# A fitted model's guesses for materials that may not exist

Calculations on intermetallic Sc₄CoIn₃ [No. 123] with ML-r2SCAN yield a resistivity times mean free path along best axis of 16.8 ×10⁻¹⁶ Ω m².

With ML-r2SCAN+rVV10, we obtain for K₂VOF₅ [No. 8] a Young's modulus of 35.7 GPa.

Calculations on Te₄SnS₅ [No. 139] with ML-r2SCANh yield a net moment of 0.000 μB/atom.

Calculations on the gallium titanium selenide GaTi₄Se₈ [No. 11] with ML-r2SCAN+rVV10 yield an interband ε2 (1.25 eV) of 12.2.

Calculations on Sc₃SiC [No. 63] with ML-r2SCAN yield a mean interband ε2 from 800 to 2500 nm of 13.6.

With ML-r2SCAN with HSE06's shift, we obtain for non-crystalline Hf₁₃.₆Ti₁₂.₆Nb₆.₁O₆₇.₇ (remark: a learned potential made the glass; this method failed a lab check) a refractive index at 633 nm of 2.236.

With ML-r2SCAN+rVV10 and r2SCAN, we obtain for NaTlHVO₃ [No. 5] a largest clamped film e31f of 0.327 C/m².

Calculations on IBiF₅ [No. 15] with ML-r2SCAN yield a predicted least direct gap slope with log volume of 0.13 eV.